# Output of a DFT surrogate for real and hypothetical materials

With ML-r²SCAN with HSE06 band edges, we obtain for Sb on Ge's site in CdGeAsP (Cc) (remark: further charges may be stable) a trap level E<sub>t</sub> − E<sub>v</sub> (+1/0) of 1.03 eV.

With ML-r²SCAN with HSE06 band edges, we obtain for substitutional Tb on the Ca site in triclinic CaGe<sub>2</sub>O<sub>5</sub> (remark: further charges may be stable; 4f levels left out) a trap level E<sub>t</sub> − E<sub>v</sub> (+1/0) of 4.54 eV.

Calculations on interstitial Li in MgSe (Fm-3m) with ML-HSE06 hybrid DFT (remark: further charges may be stable) yield a trap level E<sub>t</sub> − E<sub>v</sub> (+1/0) of 2.65 eV.

Calculations on interstitial Rb in orthorhombic CdO<sub>2</sub>Rb<sub>2</sub> (Pbcn) with ML-HSE06 hybrid DFT (remark: further charges may be stable) yield a trap level E<sub>t</sub> − E<sub>v</sub> (+1/0) of 2.64 eV.

With ML-r²SCAN with HSE06 band edges, we obtain for an Ag antisite on the vanadium site in orthorhombic Ag<sub>2</sub>As<sub>2</sub>Cs<sub>2</sub>RbSe<sub>8</sub>V (Ama2) (remark: further charges may be stable) a trap level E<sub>t</sub> − E<sub>v</sub> (+1/0) of 0.34 eV.

With ML-DD-RSH-CAM, we obtain for La on Hg's site in Mg2CdHgSe3S (Pmn21) (remark: further charges may be stable) a trap level E<sub>t</sub> − E<sub>v</sub> (+1/0) of 2.66 eV.

With ML-r²SCAN with HSE06 band edges, we obtain for substitutional N on the O site in monoclinic FLuO<sub>3</sub>Se (P2<sub>1</sub>/m) (remark: further charges may be stable) a trap level E<sub>t</sub> − E<sub>v</sub> (+1/0) of 1.74 eV.

Calculations on Cl on S's site in LaYS3 (Cmcm) with ML-HSE06 hybrid DFT (remark: further charges may be stable) yield a trap level E<sub>t</sub> − E<sub>v</sub> (+1/0) of 1.40 eV.

With ML-HSE06 hybrid DFT, we obtain for substitutional Cl on the O site in cubic Na<sub>3</sub>O<sub>3</sub>Sb (I-43m) (remark: further charges may be stable) a trap level E<sub>t</sub> − E<sub>v</sub> (+1/0) of 2.03 eV.

Calculations on Au on Ga's site in BaAuGaSe3 (P4/n) with ML-DD-RSH-CAM (remark: further charges may be stable) yield a trap level E<sub>t</sub> − E<sub>v</sub> (+1/0) of 0.32 eV.

With ML-HSE06 hybrid DFT, we obtain for substitutional Sb on the Sn site in tetragonal AgCuSnTe<sub>4</sub>Zn (I-4) (remark: further charges may be stable) a trap level E<sub>t</sub> − E<sub>v</sub> (+1/0) of 0.22 eV.

Calculations on substitutional Mg on the Dy site in monoclinic Dy<sub>2</sub>OS<sub>2</sub> (P2<sub>1</sub>/c) with ML-r²SCAN with HSE06 band edges (remark: further charges may be stable; 4f levels left out) yield a trap level E<sub>t</sub> − E<sub>v</sub> (+1/0) of 0.37 eV.

Calculations on substitutional O on the P site in monoclinic MgP<sub>2</sub>Si (P2<sub>1</sub>/c) with ML-r²SCAN+rVV10 with HSE06 band edges (remark: further charges may be stable) yield a trap level E<sub>t</sub> − E<sub>v</sub> (+1/0) of 1.10 eV.

Calculations on S on Ge's site in GeSeS (Pc) with ML-DD-RSH-CAM (remark: further charges may be stable) yield a trap level E<sub>t</sub> − E<sub>v</sub> (+1/0) of 1.24 eV.

With ML-r²SCAN with HSE06 band edges, we obtain for substitutional Ga on the Ge site in orthorhombic B<sub>2</sub>Gd<sub>2</sub>GeO<sub>8</sub> (Pbcn) (remark: further charges may be stable) a trap level E<sub>t</sub> − E<sub>v</sub> (+1/0) of 0.63 eV.

Calculations on substitutional Br on the Se site in monoclinic Mg<sub>3</sub>Se<sub>2</sub>Te (Cc) with ML-r²SCAN+rVV10 with HSE06 band edges (remark: further charges may be stable) yield a trap level E<sub>t</sub> − E<sub>v</sub> (+1/0) of 3.20 eV.

Calculations on interstitial O in tuite (Ca<sub>3</sub>O<sub>8</sub>P<sub>2</sub>) with ML-DD-RSH-CAM (remark: further charges may be stable) yield a trap level E<sub>t</sub> − E<sub>v</sub> (+1/0) of 2.56 eV.

Calculations on W on Nb's site in LaNbO4 (C2/c) with ML-DD-RSH-CAM (remark: further charges may be stable) yield a trap level E<sub>t</sub> − E<sub>v</sub> (+1/0) of 4.71 eV.

With ML-r²SCAN+rVV10 with HSE06 band edges, we obtain for a P antisite on the Sc site in tetragonal GaP<sub>2</sub>Sc (I-42d) (remark: further charges may be stable) a trap level E<sub>t</sub> − E<sub>v</sub> (+1/0) of 0.97 eV.

Calculations on interstitial Li in LaTmS3 (Pnma) with ML-HSE06 hybrid DFT (remark: further charges may be stable; 4f levels left out) yield a trap level E<sub>t</sub> − E<sub>v</sub> (+1/0) of 2.02 eV.

With ML-HSE06 hybrid DFT, we obtain for an O monovacancy in monoclinic Cl<sub>2</sub>H<sub>3</sub>N<sub>6</sub>ORb (P2<sub>1</sub>/c) (remark: further charges may be stable) a trap level E<sub>t</sub> − E<sub>v</sub> (+1/0) of 0.83 eV.

With ML-DD-RSH-CAM, we obtain for H at an interstitial site in tetragonal Ba<sub>4</sub>O<sub>10</sub>Sn<sub>3</sub> (I4/mmm) (remark: further charges may be stable) a trap level E<sub>t</sub> − E<sub>v</sub> (+1/0) of 4.36 eV.

With ML-r²SCAN with HSE06 band edges, we obtain for Ge on Ga's site in Ga2C2O7 (P21/c) (remark: further charges may be stable) a trap level E<sub>t</sub> − E<sub>v</sub> (+1/0) of 4.01 eV.

Calculations on a K antisite on the Sr site in tetragonal AsKSr (P4/nmm) with ML-DD-RSH-CAM (remark: further charges may be stable) yield a trap level E<sub>t</sub> − E<sub>v</sub> (+1/0) of 0.38 eV.

Calculations on substitutional Te on the Sb site in triclinic Cl<sub>8</sub>CsH<sub>2</sub>Sb (P-1) with ML-r²SCAN+rVV10 with HSE06 band edges (remark: further charges may be stable) yield a trap level E<sub>t</sub> − E<sub>v</sub> (+1/0) of 1.58 eV.

Calculations on interstitial O in ScPO4 (P-43n) with ML-r²SCAN with HSE06 band edges (remark: further charges may be stable) yield a trap level E<sub>t</sub> − E<sub>v</sub> (+1/0) of 1.35 eV.

Calculations on a N monovacancy in orthorhombic CaN<sub>2</sub>O<sub>2</sub>Si<sub>2</sub> (Pbcn) with ML-r²SCAN with HSE06 band edges (remark: further charges may be stable) yield a trap level E<sub>t</sub> − E<sub>v</sub> (+1/0) of 3.70 eV.

Calculations on H at an interstitial site in monoclinic AgF<sub>8</sub>K<sub>4</sub>Rb<sub>3</sub> (C2/m) with ML-r²SCAN with HSE06 band edges (remark: further charges may be stable) yield a trap level E<sub>t</sub> − E<sub>v</sub> (+1/0) of 3.26 eV.

Calculations on substitutional Cl on the O site in trigonal BaO<sub>3</sub>Sr<sub>2</sub> (P-3m1) with ML-r²SCAN with HSE06 band edges (remark: further charges may be stable) yield a trap level E<sub>t</sub> − E<sub>v</sub> (+1/0) of 4.13 eV.

Calculations on a N monovacancy in rhombohedral N<sub>2</sub>O<sub>2</sub>RaRu<sub>2</sub> (R3c) with ML-r²SCAN with HSE06 band edges (remark: further charges may be stable) yield a trap level E<sub>t</sub> − E<sub>v</sub> (+1/0) of 0.94 eV.

Calculations on substitutional Nb on the Hf site in monoclinic BaHf<sub>2</sub>O<sub>5</sub> (C2/m) with ML-r²SCAN with HSE06 band edges (remark: further charges may be stable) yield a trap level E<sub>t</sub> − E<sub>v</sub> (+1/0) of 3.66 eV.

Calculations on substitutional Ge on the Al site in monoclinic AlO<sub>4</sub>Ta (C2/m) with ML-DD-RSH-CAM (remark: further charges may be stable) yield a trap level E<sub>t</sub> − E<sub>v</sub> (+1/0) of 6.17 eV.